Nd2O2Se(01-11) with a CaO2(001) overlayer by ML-r²SCAN+rVV10 with HSE06 band edges (remark: 4f levels left out) => valence-band offset (CaO2 minus Nd2O2Se) -1.6 eV
hexagonal CdSe(10-10) with a KLaO2(0001) overlayer by ML-r²SCAN+rVV10 with HSE06 band edges => valence-band offset (KLaO2 minus CdSe) 1.3 eV
I41/amd HfSiO4(100) on R-3c Al2O3(01-12), fit 2 by ML-r²SCAN+rVV10 with HSE06 band edges => valence-band offset (HfSiO4 minus Al2O3) -0.4 eV
Ba3GeO(010) with a Cu2ZnGeS4(001) overlayer by ML-r²SCAN+rVV10 with HSE06 band edges => valence-band offset (Cu2ZnGeS4 minus Ba3GeO) -1.1 eV
CaMoO4(101) with a Ca2SnO4(010) overlayer by ML-r²SCAN+rVV10 with HSE06 band edges => valence-band offset (Ca2SnO4 minus CaMoO4) 0.9 eV
MgTe(11-20) with a NaBr(100) overlayer by ML-r²SCAN+rVV10 with HSE06 band edges => valence-band offset (NaBr minus MgTe) -2.0 eV
NiO(100) with a PrSF(001) overlayer by ML-r²SCAN+rVV10 with HSE06 band edges (remark: 4f levels left out) => valence-band offset (PrSF minus NiO) -0.7 eV
HgCdO2(11-1) with a BiOBr(001) overlayer by ML-r²SCAN+rVV10 with HSE06 band edges => valence-band offset (BiOBr minus HgCdO2) -1.9 eV
I-42d AgInS2(110) on P63/m Si3N4(10-10) by ML-r²SCAN+rVV10 with HSE06 band edges => valence-band offset (AgInS2 minus Si3N4) 0.9 eV
Cs2S(001) with a SrO(100) overlayer by ML-r²SCAN+rVV10 with HSE06 band edges => valence-band offset (SrO minus Cs2S) -0.9 eV
LuNbO4(010) with a LaOCl(001) overlayer by ML-r²SCAN+rVV10 with HSE06 band edges => valence-band offset (LaOCl minus LuNbO4) 0.5 eV
F-43m GaAs(100) on Pbca ZnAs(001) by ML-r²SCAN+rVV10 with HSE06 band edges => valence-band offset (GaAs minus ZnAs) 0.0 eV
Cmcm AgCuS(010) on Fm-3m LiCl(100) by ML-r²SCAN+rVV10 with HSE06 band edges => valence-band offset (AgCuS minus LiCl) 1.9 eV
BaAgSb(10-10) with a XeIF7(001) overlayer by ML-r²SCAN+rVV10 with HSE06 band edges => valence-band offset (XeIF7 minus BaAgSb) -3.7 eV
Fm-3m SrCl2(111) on Pbcn MgTe2O5(010) by ML-r²SCAN+rVV10 with HSE06 band edges => valence-band offset (SrCl2 minus MgTe2O5) -1.5 eV
PrBr3(10-11) with a SiC2N4(100) overlayer by ML-r²SCAN+rVV10 with HSE06 band edges (remark: 4f levels left out) => valence-band offset (SiC2N4 minus PrBr3) -0.1 eV